Estimated by a model fitted to DFT

We ran ML-hybrid DFT (HSE06) on Sn on Ge's site next to Zn on Ge's site in rutile GeO2 (P42/mnm) and found that its binding energy (positive if they attract) (Sn_Ge(0) + Zn_Ge(+1) → Sn_Ge–Zn_Ge(+1)) is 0.08 eV. When Mo on Ga's site next to P on O's site in β-Ga2O3 (C2/m) is calculated with estimated hybrid DFT (HSE06), the binding energy (positive if they attract) (Mo_Ga(+1) + P_O(0) → Mo_Ga–P_O(+1)) is 0.95 eV. When Hf on Zn's site next to interstitial Li in wurtzite ZnO (P63mc) is calculated with estimated hybrid DFT (HSE06), the binding energy (positive if they attract) (Fermi level at the valence band's top) is -0.93 eV. We ran ML-predicted hybrid DFT (HSE06) on the gallium-platinum pair (Ga_Si–Pt_Si) in 4H-SiC and found that its binding energy (positive if they attract) (Ga_Si(-1) + Pt_Si(-1) → Ga_Si–Pt_Si(-2)) is -0.38 eV.